| compound | space group | case | functional | remark | E$_{vac}$ − E$_{VBM}$ [eV] |
|---|---|---|---|---|---|
| Tl2S3 | R-3 | (01-12) surface, from the bulk band edges | ML-HSE06 | - | 5.1 |
| hexagonal sodium phosphide (10$\bar{1}$0) | P6$_{3}$/mmc, no. 194 | from the bulk band edges | ML-r2SCAN+rVV10 | - | 2.7 |
| orthorhombic BeHfAsP (011) | I2$_{1}$2$_{1}$2$_{1}$, no. 24 | from the bulk band edges | ML-HSE06 | - | 5.0 |
| monoclinic Cs$_{2}$Tb$_{2}$Cd$_{2}$Se$_{7}$S$_{7}$ (001) | C2/c, no. 15 | from the bulk band edges | ML-r2SCAN+rVV10 | 4f levels left out | 4.7 |
| rhombohedral Sc$_{3}$GaO$_{6}$ (11$\bar{2}$0) | R$\bar{3}$, no. 148 | from the bulk band edges | ML-HSE06 | - | 6.5 |
| tetragonal Li$_{2}$CuPSe$_{4}$ (001) | I$\bar{4}$, no. 82 | from the bulk band edges | ML-HSE06 | - | 6.0 |
| CaVF5 | P21/c | (100) surface, from the bulk band edges | ML-HSE06 | - | 7.3 |
| orthorhombic potassium calcium bromide (102) | Pnma, no. 62 | from the bulk band edges | ML-HSE06 | - | 7.6 |
| triclinic Fe$_{6}$GaTi$_{5}$O$_{18}$ (10$\bar{1}$) | P1, no. 1 | from the bulk band edges | ML-HSE06 | - | 5.1 |
| LaHfBiO5 | P2/c | (110) surface, from the bulk band edges | ML-HSE06 | - | 5.9 |
| MgNiCo3O8 | R-3m | (11-20) surface, from the bulk band edges | ML-r2SCAN+U | - | 6.6 |
| monoclinic Li$_{5}$TaO$_{5}$ (010) | C2/m, no. 12 | from the bulk band edges | ML-HSE06 | - | 6.6 |
| triclinic C$_{12}$H$_{10}$Y$_{2}$O$_{16}$ (010) | P$\bar{1}$, no. 2 | from the bulk band edges | ML-r2SCAN+rVV10 | - | 6.8 |
| triclinic copper titanate (011) | P1, no. 1 | from the bulk band edges | ML-r²SCAN | - | 6.4 |
| rhombohedral NiHfO$_{3}$ (11$\bar{2}$0) | R3c, no. 161 | from the bulk band edges | ML-r2SCAN+U | - | 7.1 |
| tetragonal Sr$_{2}$BiAlO$_{6}$ (110) | I4/m, no. 87 | from the bulk band edges | ML-r²SCAN | - | 5.0 |
| rhombohedral KLi$_{3}$RaB$_{6}$O$_{12}$ (01$\bar{1}$2) | R$\bar{3}$, no. 148 | from the bulk band edges | ML-HSE06 | - | 6.7 |
| PdAs2S4 | P3 | (10-11) surface, from the bulk band edges | ML-HSE06 | - | 6.1 |
| monoclinic YP$_{2}$ (101) | P2$_{1}$/c, no. 14 | from the bulk band edges | ML-r2SCAN+rVV10 | - | 4.3 |
| orthorhombic Al$_{2}$ZrO$_{5}$ (011) | Cmcm, no. 63 | from the bulk band edges | ML-r²SCAN | - | 7.1 |
| orthorhombic RbSrVF$_{6}$ (211) | Imma, no. 74 | from the bulk band edges | ML-HSE06 | - | 6.4 |
| RbCsO | C2/m | (100) surface, from the bulk band edges | ML-HSE06 | - | 2.1 |
| PbHfS3 | R3c | (01-12) surface, from the bulk band edges | ML-r2SCAN+rVV10 | - | 5.8 |
| monoclinic TiSi$_{2}$N$_{4}$ (20$\bar{1}$) | C2/m, no. 12 | from the bulk band edges | ML-r²SCAN | - | 6.4 |
| monoclinic NiMnO$_{2}$ (110) | C2/m, no. 12 | from the bulk band edges | ML-HSE06 | - | 5.2 |
| rhombohedral Mg$_{4}$HgSe$_{5}$ (11$\bar{2}$0) | R3m, no. 160 | from the bulk band edges | ML-HSE06 | - | 6.1 |
| Zn2Cd9Ga4Te13O4 | P-1 | (1-10) surface, from the bulk band edges | ML-r2SCAN+rVV10 | - | 5.5 |
| tetragonal YCuSeS (101) | P4/nmm, no. 129 | from the bulk band edges | ML-HSE06 | - | 5.6 |
| BaGaAlTe4 | P4/nbm | (110) surface, from the bulk band edges | ML-HSE06 | - | 4.1 |
| hexagonal Sr$_{6}$AlN$_{5}$ (10$\bar{1}$1) | P6$_{3}$/mcm, no. 193 | from the bulk band edges | ML-r²SCAN | - | 2.2 |
| monoclinic Sr$_{2}$EuNb$_{4}$O$_{8}$Te (10$\bar{1}$) | P2$_{1}$/m, no. 11 | from the bulk band edges | ML-r²SCAN | - | 2.9 |
| NaBaBO3 | P21/c | (001) surface, from the bulk band edges | ML-HSE06 | - | 4.5 |